All values below are estimates from a machine-learned model of what the named method would give, not calculations or measurements. Some random noise has been added.

The short answer is that the surrogate HSE06 total binding energy (energy released on assembling the neutral cluster from isolated neutral defects) for a vacancy with one Mg and three Zn on neighbouring lattice sites in germanium is 3.6 eV.
The trapping energy (energy released when the neutral cluster binds one more neutral interstitial) that surrogate HSE06 assigns to silicon containing one Nb atom in an interstitial position attached to the PV complex is about 2.8 eV.
Modelling silicon containing one S atom in an interstitial position attached to the vacancy-dopant cluster S2V (remark: all defects neutral) with surrogate HSE06, one finds that the stepwise interstitial binding energy is 4.4 eV.
With the surrogate HSE06 functional, the vacancy-dopant cluster binding energy (amount by which the neutral cluster lies below all its isolated neutral parts) for a monovacancy with one Bi and two As substituted in its first shell in germanium works out to about 4.7 eV.
The surrogate HSE06 number for the interstitial detachment energy (cost of moving the added interstitial far from the cluster, all species neutral) of the vacancy-dopant cluster Mg4V in germanium with the F_i defect attached is about 4.43 eV.
Note on the Ca_Si substitutional defect as a nearest neighbour of the Cr interstitial in silicon: defect-pair binding energy (all species neutral, positive for attraction) with surrogate HSE06 is about 2.5 eV.
For Na on the Si sublattice and Co substituting for Ge on neighbouring sites in SiGe, ordered as zinc blende (the real alloy is random), the neutral binding energy (referenced to the two isolated neutral defects, positive if pairing is favoured) expected from surrogate HSE06 is 1.2 eV.
The neutral complex binding energy that surrogate HSE06 assigns to Nb at a site normally held by Ge in the first coordination shell of a single W atom replacing Ge in SiGe (F-43m) is 1.9 eV.
Q: What is the surrogate HSE06 neutral-state binding energy for Se at a site normally held by Ge next to Sc at an interstitial site in SiGe? A: 1.1 eV.
The surrogate HSE06 number for the neutral-pair binding energy (positive when the pair is more stable than its separate neutral parts) of the nearest-neighbour pair of Nb on the Ge sublattice and one Hf atom in an interstitial position in SiGe, ordered as zinc blende (the real alloy is random) is about 1.94 eV.
